# Predictions of a model fitted to DFT for materials that may not exist (not simulated directly)

[ML-r2SCAN with HSE06 band edges] HfP₂O₇ (P6₃/m, hexagonal), Al_Hf defect (remark: further charges may be stable): acceptor ionization energy (0/−) = 1.95 eV
[ML-DFT-HSE06] La₂Si₂O₇ (C2/m, monoclinic), Zr_La defect (remark: further charges may be stable): acceptor ionization energy (0/−) = 6.18 eV
[ML-DFT-HSE06] MgMoO3 (R-3), Cl on O's site (remark: further charges may be stable): acceptor ionization energy (0/−) = 2.12 eV
[ML-DFT-HSE06] Be₄Te₃S (Pmn2₁, orthorhombic), N_S defect (remark: further charges may be stable): acceptor ionization energy (0/−) = 0.08 eV
[ML-r2SCAN+rVV10 with HSE06 band edges] HfS3 (P21/m), O on S's site (remark: further charges may be stable): acceptor ionization energy (0/−) = 1.94 eV
[ML-r2SCAN with HSE06 band edges] LaCuSO3F4 (Fdd2), Cu vacancy (remark: further charges may be stable): acceptor ionization energy (0/−) = 1.30 eV
[ML-DFT-HSE06] Ge(SO₃)₂ (P2₁/c, monoclinic), N_O defect (remark: further charges may be stable): acceptor ionization energy (0/−) = 2.76 eV
[ML-r2SCAN with HSE06 band edges] MgCdSi₂As₄ (I4̄, tetragonal), Co_Mg defect (remark: further charges may be stable): acceptor ionization energy (0/−) = 1.33 eV